Tl3B3Se10 (P-1, #2)
functional: ML-r2SCAN meta-GGA
shear elastic modulus: 8.0 GPa

BiAsC2O2 (Cmcm)
functional: ML-r²SCAN+rVV10
shear elastic modulus: 12.2 GPa

Sr8Sn8Pd2Pt7 (P4/mmm, #123)
functional: ML-DFT (PBEsol)
shear elastic modulus: 30.2 GPa

TaInAl2 (I4/mmm, #139)
functional: ML-r2SCAN meta-GGA
shear elastic modulus: 89 GPa